These calculated values have been blurred a little, so none is exact.

Density functional theory with approximate HSE06 puts the binding energy Eb for neutral defects (positive if bound) for a Li–vacancy defect pair (Li_Zn–v_Se) in cubic zinc monoselenide at 1.50 eV.
For a system consisting of S for Si in plane 2 (site 1, with 4 Si as neighbours) at a contact of amorphous Ti0.50Si0.50 on Si, sample 14, the approximate r2SCAN (VASP, relaxed) electron SBH shift is 0.01 eV.
Property: metastable donor ionization energy (+/0); system: a C–Ti defect pair (C_O–Ti_Hf) in baddeleyite-type hafnium dioxide; approximate HSE06 value: about 2.04 eV.
For reference, the approximate r²SCAN E_seg at the most stable site for Cu in Co at 650 K is -0.62 eV.
Question: For a film of TiAl(101) [P4/mmm] on Bi2Te3(0001) [R-3m] (remark: this method failed a lab check: work of separation), what is the separation work in approximate r2SCAN+rVV10? Answer: about 0.54 J/m2.
For diffusion of Sc-site Zn via Sc vacancies in cubic scandium(III) oxide (Ia-3, no. 206, bixbyite, q = -4) (remark: The guest and the vacancy have formal charges of one sign, so they may repel, and be kept together only by the definition), the energy of the highest-lying transition state in which the impurity atom moves at the approximate HSE06 level of theory is 1.39 eV.
The entry for the sulfur interstitial at site 1 (1 Ti, 3 Ge and 2 Si neighbours) in an amorphous Ti0.50(Si,Ge)0.50 contact layer on Si0.5Ge0.5 (sample 3) records the approximate r2SCAN (Ansatz, on VASP's structure, k points: 4) electron SBH shift as 0.1 eV.
For the (-/2-) charge transition level above the VBM of F on O's site next to F on O's site in cubic Sc2O3 (Ia-3), approximate HSE06 yields 6.32 eV.
The entry for a Ge–La defect pair (Ge_Al–La_Al) in alpha-aluminium oxide records the approximate HSE06 binding energy Eb for neutral defects (positive if bound) as about 0.7 eV.
Evaluating the (-/2-) charge transition level below the CBM for Mg on Si's site in 4H-SiC (P63mc) with approximate HSE06 gives 2.16 eV.
The barrier to long-range migration in three dimensions for diffusion of Au-site Co via Au vacancies in cubic gold (Fm-3m, no. 225, fcc), according to approximate r²SCAN, is 0.73 eV.
Density functional theory with approximate r²SCAN puts the lowest energy found relative to the nearest-neighbour configuration for defects 3.73 Å apart in charge state +1 for an Al–S defect pair (Al_Ga–S_N) in wurtzite gallium mononitride at -0.14 eV.
The short answer is that the approximate r²SCAN energy of the highest-lying transition state in which the impurity atom moves for diffusion of O-site F via O vacancies in cubic scandium(III) oxide (Ia-3, no. 206, bixbyite, q = +1) (remark: At the highest saddle the closed shell isn't the lowest electronic state) is about 1.9 eV.
The approximate r²SCAN result for the binding energy Eb for N_C^+ + H_i^0 → (N_C–H_i)^+ (positive if bound) of N on C's site next to interstitial H in C (Fd-3m) is about 1.36 eV.
In this work, the migration energy along [1 0 0] for interstitial P diffusion in orthorhombic hafnium dioxide (Pca21, no. 29, polar orthorhombic, q = -1) at the approximate HSE06 level is 0.42 eV.
